# Machine-learning estimates for materials that may not exist (not calculations)

Y3Ag3TeS6O2 (P21, #4) / ML-r²SCAN / lattice contribution to the thermal conductivity at 300 K (directional average, single isotope per element, r2SCAN + BTE) 0.70 W/m·K